ML estimates for real and hypothetical materials (not simulated directly)

When Sc2Mg4SnSi (Amm2) is calculated with ML-r2SCAN, the predicted VBM–CBM gap is 0.0 eV. We ran ML-HSE06 with spin–orbit coupling on the MgSe–Ga$_{0.3125}$Al$_{0.6875}$Sb heterointerface, coherently strained to (001)-oriented In$_{0.875}$Ga$_{0.125}$As (remark: this method failed a lab check) and found that its valence band offset ΔE$_v$ (positive if lower in Al$_{0.6875}$Ga$_{0.3125}$Sb) is -2.3 eV. We ran ML-r²SCAN with HSE06 band edges on IrSi/ZnO (10$\bar{1}$0) (remark: this method failed a lab check) and found that its electron injection barrier is -0.1 eV. When a largely disordered PbW gate on a-ZrO$_2$ is calculated with ML-r2SCAN (remark: a learned potential made the glass; this method failed a lab check), the effective workfunction Φ$_{eff}$ is 4.1 eV. We ran ML-r²SCAN+rVV10 on amorphous Al50Si43Fe7 oxynitride with 58% N (remark: a learned potential made the glass) and found that its density (d) is 3.2 g/cm^3. We ran ML-r²SCAN+rVV10, without spin-orbit coupling on Hg$_3$SbBr$_2$F (Pm, no. 6) and found that its conduction-band effective mass is 0.20 m_e. We ran ML-r²SCAN+rVV10 on La$_2$ZrGa$_2$Se$_4$O$_4$ (P$\bar{1}$, no. 2) and found that its hole effective mass m$_p$* is 0.9 m_e. When C$_{18}$H$_8$N$_2$ (P2$_1$/c, no. 14) is calculated with ML-r²SCAN+rVV10, the hole effective mass m$_p$* is 4 m_e.